Machine-learning estimates for real and hypothetical materials:

Calculations on Mg2ZrSn2Se8 [P212121] with ML-DFT-r2SCAN yield an effective mass of a hole (m*h) of 1.52 m₀.